Task: estimate the ML-r2SCAN+rVV10 with HSE06 band edges result for 1L MoS2/Sb (0001) (remark: this method failed a lab check).
Answer: Schottky barrier height for electrons 0.2 eV

Q: What does ML-r2SCAN+rVV10 with HSE06 band edges give for P21/m MoTe2(001) on P2/c ScNbO4(010) (remark: this method failed a lab check)?
A: The Schottky barrier height for electrons is 2.1 eV.